A fitted model's guesses (not calculations):

Formula & Functional & Remark & EWF [eV] \\
\hline
Fe$_3$Ca/HfO$_2$, with 7 interfacial O atoms per nm² & ML-DFT (r2SCAN) & a learned potential made the glass; this method failed a lab check & 3.58 \\
Mo$_3$La/HfO$_2$, with 4.5 interfacial O atoms per nm² & ML-DFT (r2SCAN) & a learned potential made the glass; this method failed a lab check & 3.45 \\
V3Hf on amorphous Al2O3 & ML-DFT (r2SCAN) & a learned potential made the glass; this method failed a lab check & 3.65 \\
crystalline ReRu on amorphous HfO2 & ML-DFT (r2SCAN) & a learned potential made the glass; this method failed a lab check & 4.43 \\
Cu$_3$Al/SiO$_2$ & ML-DFT (r2SCAN) & a learned potential made the glass; this method failed a lab check & 4.12 \\
Ca$_3$Au/HfO$_2$, with 7 interfacial O atoms per nm² & ML-DFT (r2SCAN) & a learned potential made the glass; this method failed a lab check & 3.46 \\
crystalline HfWN$_2$/Al$_2$O$_3$, with 7 interfacial O atoms per nm² & ML-DFT (r2SCAN) & a learned potential made the glass; this method failed a lab check & 5.10 \\
ScTa/Al$_2$O$_3$, with 2 interfacial O atoms per nm² & ML-DFT (r2SCAN) & a learned potential made the glass; this method failed a lab check & 3.48 \\
crystalline NbAlC2 on amorphous HfO2 with 7 O/nm² between them & ML-DFT (r2SCAN) & a learned potential made the glass; this method failed a lab check & 4.10 \\
Ti$_3$Pt/HfSiO$_4$ & ML-DFT (r2SCAN) & a learned potential made the glass; this method failed a lab check & 3.97 \\
TiY/Al$_2$O$_3$, with 4.5 interfacial O atoms per nm² & ML-DFT (r2SCAN) & a learned potential made the glass; this method failed a lab check & 3.24 \\
crystalline LuTa/Al$_2$O$_3$, with 2 interfacial O atoms per nm² & ML-DFT (r2SCAN) & a learned potential made the glass; this method failed a lab check & 3.45 \\
crystalline AuMo/ZrO$_2$, with 7 interfacial O atoms per nm² & ML-DFT (r2SCAN) & a learned potential made the glass; this method failed a lab check & 5.08 \\
Cd$_3$Al/HfSiO$_4$, with 2 interfacial O atoms per nm² & ML-DFT (r2SCAN) & a learned potential made the glass; this method failed a lab check & 4.40 \\
crystalline Mo$_3$Ta/ZrO$_2$, with 2 interfacial O atoms per nm² & ML-DFT (r2SCAN) & a learned potential made the glass; this method failed a lab check & 3.95 \\
crystalline AgCu on amorphous ZrO2 & ML-DFT (r2SCAN) & a learned potential made the glass; this method failed a lab check & 4.10 \\
ZrSi/HfO$_2$ & ML-DFT (r2SCAN) & a learned potential made the glass; this method failed a lab check & 3.61 \\
largely disordered Zn$_3$Hf/Al$_2$O$_3$, with 2 interfacial O atoms per nm² & ML-DFT (r2SCAN) & a learned potential made the glass; this method failed a lab check & 3.89 \\
largely disordered Al$_3$Pt/HfO$_2$ & ML-DFT (r2SCAN) & a learned potential made the glass; this method failed a lab check & 3.47 \\
crystalline V$_3$IrC$_4$/SiO$_2$ & ML-DFT (r2SCAN) & a learned potential made the glass; this method failed a lab check & 4.44 \\
largely disordered La$_3$Ru/SiO$_2$ & ML-DFT (r2SCAN) & a learned potential made the glass; this method failed a lab check & 2.97 \\
crystalline MoHfC$_2$/ZrO$_2$ & ML-DFT (r2SCAN) & a learned potential made the glass; this method failed a lab check & 4.01 \\
crystalline Nb$_3$ScC$_4$/HfSiO$_4$, with 7 interfacial O atoms per nm² & ML-DFT (r2SCAN) & a learned potential made the glass; this method failed a lab check & 4.17 \\
Co$_3$Cr/ZrO$_2$, with 7 interfacial O atoms per nm² & ML-DFT (r2SCAN) & a learned potential made the glass; this method failed a lab check & 4.98 \\
crystalline NbRh/Al$_2$O$_3$ & ML-DFT (r2SCAN) & a learned potential made the glass; this method failed a lab check & 4.29 \\
crystalline Mo$_3$WC$_4$/HfO$_2$ & ML-DFT (r2SCAN) & a learned potential made the glass; this method failed a lab check & 4.32 \\
Ba$_3$Ca/HfO$_2$ & ML-DFT (r2SCAN) & a learned potential made the glass; this method failed a lab check & 3.25 \\
W$_3$Au/ZrO$_2$ & ML-DFT (r2SCAN) & a learned potential made the glass; this method failed a lab check & 4.24 \\
PbNi/Al$_2$O$_3$ & ML-DFT (r2SCAN) & a learned potential made the glass; this method failed a lab check & 4.15 \\
BaW/HfO$_2$ & ML-DFT (r2SCAN) & a learned potential made the glass; this method failed a lab check & 3.28 \\
Ta$_3$Sr/SiO$_2$ & ML-DFT (r2SCAN) & a learned potential made the glass; this method failed a lab check & 2.92 \\
AlOs/ZrO$_2$ & ML-DFT (r2SCAN) & a learned potential made the glass; this method failed a lab check & 3.88 \\